ML estimates for possibly hypothetical materials (not simulated directly):

When Sn3Ca on amorphous HfO2 is calculated with ML-r²SCAN (remark: a learned potential made the glass), the rigid work of separation is 1.62 J m-2. When La$_{3}$IrIn (P2$_{1}$/m) is calculated with ML-r²SCAN, the bulk modulus is 45.8 GPa. We ran ML-r²SCAN with HSE06 band edges on Cr on Zn's site in ZnSe (F-43m) (in the growth that favours it most) (remark: further charges may be stable) and found that its formation energy ΔE$_{f}$ with the Fermi level at the center of the bandgap is 0.84 eV. We ran an ML model of a learned potential on glassy SiTaYO$_{x}$N$_{y}$ (Si:Ta:Y = 57:28:15, O:N = 84:16) and found that its ρ is 4.41 g/cm3. When Te on S's site in ScS2 (P-1) is calculated with ML-r²SCAN+rVV10 with HSE06 band edges (remark: further charges may be stable), the (0/−) thermodynamic transition level above the valence band edge is 1.87 eV. When LaZn$_{11}$Al (C2/m) is calculated with ML-PBEsol, the shear modulus is 54 GPa. When Mn$_{Mg}$ in CdMgSe$_{2}$ (Pmn2$_{1}$) (in the growth environment that most promotes this defect) is calculated with ML-r²SCAN+rVV10 with HSE06 band edges (remark: further charges may be stable), the formation energy ΔE$_{f}$ with the Fermi level at the center of the bandgap is -0.10 eV. We ran ML-r²SCAN on amorphous SiO2/HfO2 with an oxide layer of 50% Ca and 50% Na (remark: a learned potential made the glass; this method failed a lab check; the HfO2 is largely crystalline) and found that its Vth change is -1.264 V.